Machine-learning estimates

We ran ML-r2SCAN+rVV10 on WSe2 (0001)/Ca4P2O (001) (remark: this method failed a lab check) and found that its ideal work of separation is 0.45 J/m². We ran ML-r2SCAN+rVV10 on LaSF (001)/BaS3 (101) (remark: this method failed a lab check) and found that its ideal work of separation is 0.52 J/m². When NaMgF3 (001)/LaOCl (001) is calculated with ML-r2SCAN+rVV10 (remark: this method failed a lab check), the ideal work of separation is 0.57 J/m². We ran ML-r2SCAN+rVV10 on Pm-3m ScPd3(110) on Pm-3m KHgF3(110) (remark: this method failed a lab check) and found that its ideal work of separation is 2.69 J/m². When CrO2 (100)/LaRh2 (111) is calculated with ML-r2SCAN+rVV10 (remark: this method failed a lab check), the ideal work of separation is 3.58 J/m². We ran ML-r2SCAN+rVV10 on Fm-3m PbTe(111) on Pnma Ru4Si3(001) (remark: this method failed a lab check) and found that its ideal work of separation is 1.54 J/m². We ran ML-r2SCAN+rVV10 on Fm-3m ScS(100) on I-42d CuBS2(110) (remark: this method failed a lab check) and found that its ideal work of separation is 0.69 J/m². When SrF2 (111)/Cu3TaSe4 (100) is calculated with ML-r2SCAN+rVV10 (remark: this method failed a lab check), the ideal work of separation is 0.50 J/m². We ran ML-r2SCAN+rVV10 on Pm-3m YPt3(111) on I4/mmm Na4OI2(001) (remark: this method failed a lab check) and found that its ideal work of separation is 0.68 J/m². We ran ML-r2SCAN+rVV10 on R-3m HgIn(10-14) on Fm-3m Cs2TeCl6(111) (remark: this method failed a lab check) and found that its ideal work of separation is 0.28 J/m². When PtTe (0001)/Ca4As2O (001) is calculated with ML-r2SCAN+rVV10 (remark: this method failed a lab check), the ideal work of separation is 0.64 J/m². We ran ML-r2SCAN+rVV10 on Mo3B2 (110)/zinc-blende BN (100), coincidence cell 2 (remark: this method failed a lab check) and found that its ideal work of separation is 4.29 J/m². We ran ML-r2SCAN+rVV10 on P42/mnm MgF2(110) on F-43m AlP(110) (remark: this method failed a lab check) and found that its ideal work of separation is 0.76 J/m². We ran ML-r2SCAN+rVV10 on MnAl (001)/PbSe (111) (remark: this method failed a lab check) and found that its ideal work of separation is 1.31 J/m². We ran ML-r2SCAN+rVV10 on Sn (100)/LaSeF (0001) (remark: this method failed a lab check) and found that its ideal work of separation is 0.52 J/m². When P63/mmc Nb2AlC(0001) on F-43m InP(110) is calculated with ML-r2SCAN+rVV10 (remark: this method failed a lab check), the ideal work of separation is 3.09 J/m². When Mg (0001)/FeAl3Si2 (001) is calculated with ML-r2SCAN+rVV10 (remark: this method failed a lab check), the ideal work of separation is 1.81 J/m². When P4/mmm FePt(001) on P-3m1 La2O3(0001) is calculated with ML-r2SCAN+rVV10 (remark: this method failed a lab check), the ideal work of separation is 1.61 J/m². We ran ML-r2SCAN+rVV10 on SnF3 (111)/AlN (11-20), coincidence cell 4 (remark: this method failed a lab check) and found that its ideal work of separation is 1.47 J/m². When BaAgSb (0001)/Rh (111) is calculated with ML-r2SCAN+rVV10 (remark: this method failed a lab check), the ideal work of separation is 1.24 J/m². We ran ML-r2SCAN+rVV10 on BeO (10-10)/MgMoN2 (0001) (remark: this method failed a lab check) and found that its ideal work of separation is 1.29 J/m². When NaI (100)/SnO (001) is calculated with ML-r2SCAN+rVV10 (remark: this method failed a lab check), the ideal work of separation is 0.20 J/m². When R-3m RbHoSe2(10-11) on P-3m1 MgCl2(0001) is calculated with ML-r2SCAN+rVV10 (remark: this method failed a lab check), the ideal work of separation is 0.14 J/m². We ran ML-r2SCAN+rVV10 on TiS2 (0001)/TbN (100) (remark: this method failed a lab check) and found that its ideal work of separation is 0.89 J/m².